Surrogate-model predictions for known or invented materials (not simulated directly):

Within ML-r2SCAN, monoclinic Nb-V-Co compound Nb₅VCo₄ (C2/m, monoclinic) is found to have a magnetic moment of 0.003 μB/atom.
orthorhombic Y₆Zn₅Ge (yttrium zinc germanide) (Cmmm, orthorhombic) was studied in ML-r2SCAN, where its bulk over shear modulus equals 1.71.
Within ML-r2SCAN, Mg3Zn7Ga4 (C2/m) is found to have an interband ε2 (1.25 eV) of 47.3.
Within ML-r2SCAN, orthorhombic Ni₁₂SnB₅ (nickel tin boride) (Immm, orthorhombic) is found to have a rms Fermi velocity of 2.22 ×10⁵ m/s.
OPt (I41/amd) was studied in ML-r2SCAN, where its reflectance (650 nm) equals 36.1 %.
Hg4WIr5 (P4/mmm) was studied in ML-r2SCAN, where its lowest plasma frequency equals 3.56 eV.
Within ML-r2SCAN, Sc6ZnSn2 (P-62m) is found to have an elastic constant (C11) of 130 GPa.
rhombohedral BaZn(SeO₄)₂ (R3̄, rhombohedral) was studied in ML-r2SCAN, where its distance to the next conduction band equals 1.57 eV.